Rough figures, taken from calculations and perturbed at random

Task: estimate the approximate HSE06 result for P_int in charge state -1 in θ-Al2O3 (remark: The lowest form's or the saddle's largest moves, in the smaller cell and then in HSE06, add up to over 0.8 Å, so HSE06's value is less sure).
Answer: migration barrier (along [0 1 0]) 0.92 eV

Task: estimate the approximate r2SCAN result for the 0 state of the Hf interstitial in SiC in P63mc (4H) (remark: The lowest form's or the saddle's largest moves, in the smaller cell and then in HSE06, add up to over 0.8 Å, so HSE06's value is less sure).
Answer: diffusion barrier (within the (0 0 1) plane) 1.96 eV

Task: estimate the approximate r2SCAN result for P migration by the interstitial mechanism in HfZrO4 in Pc (ordered ferroelectric, charge +5) (remark: r2SCAN's barrier changed by -0.33 eV from the smaller supercell to the larger, so it may not be converged in the cell's size).
Answer: migration energy (along [1 0 0]) 1.35 eV

Q: What does approximate r2SCAN give for interstitially diffusing Si in the +2 charge state in InGaAs2 (ordered zinc-blende)?
A: The migration barrier (within the (0 0 1) plane) is 0.91 eV.

Task: estimate the approximate HSE06 result for the B interstitial with charge -1 in zinc-blende AlAs.
Answer: kinetic barrier to long-range diffusion (in all three dimensions) 0.35 eV

Q: What does approximate r2SCAN give for migration of interstitial silicon in LaAlO3 in R-3c (rhombohedral, charge 0) (remark: r2SCAN's barrier changed by -0.34 eV from the smaller supercell to the larger, so it may not be converged in the cell's size)?
A: The activation energy for migration (in all three dimensions) is 1.19 eV.

Q: What does approximate HSE06 give for As on interstitial sites in charge state +5 in SnO2 (rutile)?
A: The migration barrier (along [0 0 1]) is 1.32 eV.

Q: What does approximate r2SCAN give for interstitial K diffusion in BN in F-43m (zinc-blende, charge +1)?
A: The activation energy for migration (in all three dimensions) is 1.7 eV.

Task: estimate the approximate r2SCAN result for migration of interstitial Au in YF3 in Pnma (orthorhombic, charge -1).
Answer: activation energy for migration (in all three dimensions) 0.86 eV

Task: estimate the approximate HSE06 result for interstitial cobalt diffusion in GaN in P63mc (wurtzite, charge +2, unpaired electrons: 3).
Answer: migration barrier (within the (0 0 1) plane) 1.44 eV

Task: estimate the approximate r2SCAN result for the 0 state of Sn on interstitial sites in bixbyite Y2O3 (remark: The lowest form's or the saddle's largest moves, in the smaller cell and then in HSE06, add up to over 0.8 Å, so HSE06's value is less sure).
Answer: long-range migration barrier (in all three dimensions) 1.71 eV

Q: What does approximate DFT-r2SCAN give for vanadium migration by the interstitial mechanism in ZrO2 in P21/c (monoclinic, charge +2, unpaired electrons: 3)?
A: The migration energy (Em) parallel to [1 0 1] is 2.21 eV.

Task: estimate the approximate r2SCAN result for migration of interstitial Ta in HfSiO4 in I41/amd (zircon-type, charge +2, unpaired electrons: 1).
Answer: migration energy (along [0 0 1]) 0.46 eV

Q: What does approximate r2SCAN give for the Ru interstitial with charge +2 in ZnSe (zinc-blende) (remark: The program warned of excitonic_instability at the lowest form or on the highest hop, so an electronic state may not be the lowest; At the highest saddle the closed shell isn't the lowest electronic state; If the spin changes on the way, to 2 unpaired electrons, the barrier in r2SCAN in the smaller cell could be as low as 1.50 eV; If the spin changes on the way, to 4 unpaired electrons, the barrier in r2SCAN could be as low as 1.34 eV)?
A: The energy barrier for diffusion (excluding formation) (in all three dimensions) is 1.56 eV.

Task: estimate the approximate r2SCAN result for interstitial P diffusion in TiO2 in P42/mnm (rutile, charge +5) (remark: In r2SCAN a form with the displaced host atom further from the guest, or the host further rearranged, lies up to 0.5 eV below the lowest compact form).
Answer: activation energy for migration (along [0 0 1]) 0.42 eV

Task: estimate the approximate r2SCAN result for interstitial Co with charge 0 in BeO in P63mc (wurtzite, unpaired electrons: 1).
Answer: migration enthalpy (within the (0 0 1) plane) 0.42 eV

Task: estimate the approximate r2SCAN result for interstitial Pt atoms in the +2 charge state in SrTiO3 in I4/mcm (tetragonal).
Answer: migration barrier (in all three dimensions) 3.55 eV

Q: What does approximate r2SCAN give for Ge migration by the interstitial mechanism in CaF2 in Fm-3m (fluorite-type, charge +2) (remark: r2SCAN's barrier changed by -0.34 eV from the smaller supercell to the larger, so it may not be converged in the cell's size)?
A: The migration enthalpy (in all three dimensions) is 1.6 eV.

Q: What does approximate HSE06 give for interstitial Sb atoms [+1] in zinc-blende InP?
A: The energy barrier for diffusion (excluding formation) (in all three dimensions) is 0.92 eV.

Q: What does approximate r2SCAN give for diffusing Zr interstitials, q = +4 in GeO2 (rutile) (remark: In r2SCAN a form with the displaced host atom further from the guest, or the host further rearranged, lies up to 0.6 eV below the lowest compact form)?
A: The migration enthalpy (in all three dimensions) is 2.05 eV.

Task: estimate the approximate HSE06 result for the N_O–V_O complex, q = -1 in SnO (tetragonal) (remark: In r2SCAN, at the highest saddle, a mostly filled level lies 0.15 eV above the host's conduction edge, so with that method's gap the defect may not hold this charge there).
Answer: long-range migration barrier (within the (0 0 1) plane) 1.37 eV

Task: estimate the approximate HSE06 result for the +2 state of Mn in interstitial configuration in β-Ga2O3 (unpaired electrons: 5).
Answer: migration barrier (along [0 1 0]) 0.71 eV

Task: estimate the approximate HSE06 result for Mn atom at an interstitial site [+2] in YOF in R-3m (rhombohedral, unpaired electrons: 5) (remark: In r2SCAN the search met a form with two or more host atoms on other elements' sites, 2.6 eV under the path's top).
Answer: rate-limiting migration barrier (within the (0 0 1) plane) 3.13 eV

Q: What does approximate HSE06 give for Sr on Hf moving with a neighbouring V_Hf, q = -6 in HfO2 (monoclinic) (remark: The guest and the vacancy have formal charges of one sign, so they may repel, and be kept together only by the definition)?
A: The migration energy (within the (1 0 0) plane) is 3.8 eV.